amorphous WO₃–MgO (93 mol% WO₃, 7 mol% MgO)
functional: ML-r2SCAN+rVV10
remark: a learned potential made the glass
mass density ρ_m: 5.3 g/cm³

Sr₅VNiIO₁₂ [P2₁2₁2₁]
functional: ML-DFT-r2SCAN
static relative permittivity: 14

MnWO₃ [P1̄], at a temperature of 300 K
functional: ML-r2SCAN+U
isotopically pure lattice thermal conductivity: 6 W/(m·K)

In₄SnS₄(111) surface [Pa3̄], from the bulk band edges
functional: ML-DFT-r2SCAN
IP: 6.3 eV